Surrogate-model predictions

{"compound": "Pm-3m HfRu(110) on P-3m1 MgCl2(0001)", "method": "estimated r2SCAN+rVV10", "remark": "this method failed a lab check: work of separation", "work of interfacial separation [J/m²]": 0.27}
{"compound": "BiGaO3(010)/ZnO(10-10)", "method": "estimated r2SCAN+rVV10", "work of interfacial separation [J/m²]": 0.69}
{"compound": "CuZn(110)/RuO2(101) stack", "method": "estimated r2SCAN+rVV10", "remark": "this method has passed no lab check, and failed one on pairs that react", "work of separation (WoS) [J/m²]": 1.97}
{"compound": "ErAuSn(110)/SmSF(001)", "method": "estimated r2SCAN+rVV10", "work of interfacial separation [J/m²]": 1.37}
{"compound": "Nb2O5(100)/AlPO4(10-10)", "method": "estimated r2SCAN+rVV10", "work of interfacial separation [J/m²]": 1.22}
{"compound": "SrCaSi(100)/FeBO3(10-11)", "method": "estimated r2SCAN+rVV10", "work of interfacial separation [J/m²]": 2.22}
{"compound": "NbGa3(101)/Ti3Ge(110)", "method": "estimated r2SCAN+rVV10", "work of interfacial separation [J/m²]": 3.54}
{"compound": "Re(0001)/Y-terminated YB2(11−21) stack", "method": "estimated r2SCAN+rVV10", "remark": "this method has passed no lab check, and failed one on pairs that react", "work of separation (WoS) [J/m²]": 2.57}
{"compound": "Pt2Si(100)/ThCl4(001)", "method": "estimated r2SCAN+rVV10", "remark": "this method failed a lab check: work of separation", "work of interfacial separation [J/m²]": 0.51}
{"compound": "I41/amd YSi2(101) on P-3m1 SrMg2As2(0001)", "method": "estimated r2SCAN+rVV10", "remark": "this method failed a lab check: work of separation", "work of interfacial separation [J/m²]": 1.13}
{"compound": "Mo3Te4(10-11)/MgH2(110)", "method": "estimated r2SCAN+rVV10", "remark": "this method failed a lab check: work of separation", "work of interfacial separation [J/m²]": 0.62}
{"compound": "CoAl(110)/ErAuSn(110)", "method": "estimated r2SCAN+rVV10", "remark": "this method failed a lab check: work of separation", "work of interfacial separation [J/m²]": 2.87}
{"compound": "LaGa2(0001)/Ag2BaSnSe4(010)", "method": "estimated r2SCAN+rVV10", "remark": "this method failed a lab check: work of separation", "work of interfacial separation [J/m²]": 2.53}
{"compound": "V5Si3(100)/MgWO4(010)", "method": "estimated r2SCAN+rVV10", "remark": "this method failed a lab check: work of separation", "work of interfacial separation [J/m²]": 2.23}
{"compound": "Pt2Si(101)/HoHg(110)", "method": "estimated r2SCAN+rVV10", "work of interfacial separation [J/m²]": 3.03}
{"compound": "ZrB2(10-11)/Y2BiO2(101)", "method": "estimated r2SCAN+rVV10", "work of interfacial separation [J/m²]": 1.44}